Rough figures, taken from calculations and perturbed at random

approximate HSE06 predicts that a Cu interstitial beside C on the O site in monoclinic HfO2 (remark: a level of C_O–Cu_i may be missing) has a binding energy (positive if they attract) (Fermi level at mid-gap) of 1.67 eV.